Values estimated by a neural network (not first-principles results):

We ran ML-r²SCAN+rVV10 on hexagonal NbSe₂(0001) on top of cubic TiPtSn(100) (remark: this method failed a lab check) and found that its ideal work of separation (W_sep) is 1.4 J/m².

When an amorphous SiO₂–HfO₂ dielectric stack incorporating a layer of B–Te–O with cation fractions of 75% B and 25% Te is calculated with ML-DFT (r2SCAN) (remark: a learned potential made the glass; this method failed a lab check; the HfO2 is largely crystalline), the ΔVt is -0.57 V.